| Compound | Theory | Remark | Result |
|---|---|---|---|
| amorphous Ga5Si4Te83S8 | ML-HSE06 | a learned potential made the glass | predicted E<sub>g</sub> excluding tail states 1.25 eV |
| amorphous As77Al23 oxynitride with 21% N | ML-r2SCAN | a learned potential made the glass | predicted bandgap with tail states 2.77 eV |
| a-GaAsSe (atomic ratio Ga:As:Se = 34:30:36) | ML-r2SCAN+D3 | a learned potential made the glass | predicted E<sub>g</sub> excluding tail states 1.78 eV |
| a-Te–Al–Sr–O (24 at.% Te, 8.6 at.% Al, 3.2 at.% Sr and 64.2 at.% O) | ML-r2SCAN | a learned potential made the glass | predicted bandgap with tail states 2.57 eV |
| a-GeTeSe (atomic ratio Ge:Te:Se = 36:45:19) | ML-HSE06 | a learned potential made the glass | predicted E<sub>g</sub> excluding tail states 1.39 eV |
| a-Mg–Al–Ta–O (22.7 at.% Mg, 15.8 at.% Al, 4.3 at.% Ta and 57.2 at.% O) | ML-r2SCAN | a learned potential made the glass | predicted bandgap with tail states 3.89 eV |
| amorphous Si57Sc23Ta11Al9 oxide | ML-r2SCAN | a learned potential made the glass | predicted bandgap with tail states 4.15 eV |
| a-Ge–Ta–O (26.9 at.% Ge, 5.5 at.% Ta and 67.6 at.% O) | ML-HSE06 | a learned potential made the glass | predicted bandgap with tail states 4.90 eV |
| a-Si–Sc–O–N (24.2 at.% Si, 13.6 at.% Sc, 48.5 at.% O and 13.7 at.% N) | ML-HSE06 | a learned potential made the glass | predicted bandgap with tail states 4.43 eV |
| a-Si–Sr–Ti–O–N (23.7 at.% Si, 16.5 at.% Sr, 2.1 at.% Ti, 36.9 at.% O and 20.8 at.% N) | ML-HSE06 | a learned potential made the glass | predicted bandgap with tail states 3.61 eV |
| amorphous Ga13Si6Te48S33 | ML-r2SCAN+D3 | a learned potential made the glass | predicted E<sub>g</sub> excluding tail states 1.11 eV |
| amorphous Sb oxynitride with 36% N | ML-r2SCAN | a learned potential made the glass | predicted bandgap with tail states 1.90 eV |
| amorphous Ge20Te60Se20 | ML-HSE06 | a learned potential made the glass | predicted E<sub>g</sub> excluding tail states 1.45 eV |
| amorphous Ge80Al20 oxide | ML-HSE06 | a learned potential made the glass | predicted bandgap with tail states 4.73 eV |
| a-GaGeSiAsSe (atomic ratio Ga:Ge:Si:As:Se = 8:24:6:16:46) | ML-HSE06 | a learned potential made the glass | predicted E<sub>g</sub> excluding tail states 2.02 eV |
| a-Si–Y–Ta–O (26.6 at.% Si, 4.7 at.% Y, 2.4 at.% Ta and 66.3 at.% O) | ML-r2SCAN | a learned potential made the glass | predicted bandgap with tail states 4.43 eV |
| a-Al–Si–O–N (23.9 at.% Al, 15.9 at.% Si, 45.1 at.% O and 15 at.% N) | ML-r2SCAN | a learned potential made the glass | predicted bandgap with tail states 3.49 eV |
| amorphous Ge22Te78 | ML-r2SCAN+D3 | a learned potential made the glass | predicted E<sub>g</sub> excluding tail states 0.92 eV |
| a-GeSbTeS (atomic ratio Ge:Sb:Te:S = 19:22:51:8) | ML-r2SCAN+D3 | a learned potential made the glass | predicted E<sub>g</sub> excluding tail states 1.04 eV |
| a-ScAsTeSe (atomic ratio Sc:As:Te:Se = 8:17:12:63) | ML-HSE06 | a learned potential made the glass | predicted E<sub>g</sub> excluding tail states 1.90 eV |
| amorphous Sb92Ti8 oxide | ML-HSE06 | a learned potential made the glass | predicted bandgap with tail states 3.47 eV |
| amorphous Si46Ta32Al12Mg10 oxide | ML-r2SCAN | a learned potential made the glass | predicted bandgap with tail states 3.84 eV |
| a-La–Si–Ti–O (21.4 at.% La, 11.1 at.% Si, 4.4 at.% Ti and 63.1 at.% O) | ML-HSE06 | a learned potential made the glass | predicted bandgap with tail states 5.04 eV |
| a-Si–Sc–Y–Ti–O (16.4 at.% Si, 8.2 at.% Sc, 6.1 at.% Y, 5 at.% Ti and 64.3 at.% O) | ML-r2SCAN | a learned potential made the glass | predicted bandgap with tail states 3.45 eV |
| amorphous As40Ga15Ge8Se37 | ML-HSE06 | a learned potential made the glass | predicted E<sub>g</sub> excluding tail states 1.92 eV |
| a-Y–Ge–O (20.6 at.% Y, 16.2 at.% Ge and 63.2 at.% O) | ML-HSE06 | a learned potential made the glass | predicted bandgap with tail states 4.92 eV |
| a-Si–Al–O–N (26.7 at.% Si, 12 at.% Al, 41.1 at.% O and 20.2 at.% N) | ML-HSE06 | a learned potential made the glass | predicted bandgap with tail states 4.67 eV |
| a-GaSiS (atomic ratio Ga:Si:S = 13:13:74) | ML-HSE06 | a learned potential made the glass | predicted E<sub>g</sub> excluding tail states 2.82 eV |
| a-Si–Ti–Sr–O–N (21.6 at.% Si, 13.5 at.% Ti, 3.5 at.% Sr, 37.5 at.% O and 24 at.% N) | ML-r2SCAN | a learned potential made the glass | predicted bandgap with tail states 2.07 eV |
| a-Y–Si–Ti–O–N (20.2 at.% Y, 11.1 at.% Si, 6.9 at.% Ti, 53.2 at.% O and 8.7 at.% N) | ML-r2SCAN | a learned potential made the glass | predicted bandgap with tail states 2.90 eV |
| a-Si–Sr–Ti–O (20.2 at.% Si, 16.7 at.% Sr, 1.9 at.% Ti and 61.1 at.% O) | ML-HSE06 | a learned potential made the glass | predicted bandgap with tail states 4.87 eV |
| a-Al–La–Ta–O (14.7 at.% Al, 11.2 at.% La, 10.1 at.% Ta and 64 at.% O) | ML-HSE06 | a learned potential made the glass | predicted bandgap with tail states 5.24 eV |